La2Cd2GaAgAu2S8 (P3m1, trigonal)
functional: ML-HSE06
estimated E_gap: 1.59 eV

HgBe4S5 (I-4, tetragonal)
functional: ML-r2SCAN+rVV10
shear modulus μ: 50 GPa

amorphous Ge21Si10Ga4Te33S32
functional: an ML model of a learned potential
density ρ: 3.89 g/cc

FrBF4 (Pnma)
functional: ML-r²SCAN
static dielectric constant κ: 5.22

film of cubic RuAl(100) on stannite-type Cu2CdGeTe4(001)
functional: ML-r2SCAN+rVV10 with HSE06 band edges
remark: this method failed a lab check
n-type SBH: 0.18 eV

CuCdAs4 (Pc, monoclinic), (001) face
functional: ML-r²SCAN
surface energy γ: 0.48 J m-2

Ca6Ge2AsTe3 (C2/m, monoclinic)
functional: ML-r²SCAN
shear modulus μ: 22.9 GPa

Cs2SnH6 (Fm-3m)
functional: ML-HSE06
estimated E_gap: 2.67 eV

YU2Ge6 (P6/mmm), (20-21) surface
functional: ML-r²SCAN
work function Φ: 4.01 eV

Mg3UPt2Rh2 (Cmmm, orthorhombic), (001) face
functional: ML-r²SCAN
work function Φ: 3.92 eV

LiLu2AsO6 (C2/m)
functional: ML-r2SCAN+U
estimated E_gap: 4.30 eV

PdTeO4 (P21/c), (10-1) surface
functional: ML-PBEsol
surface energy γ: 0.96 J m-2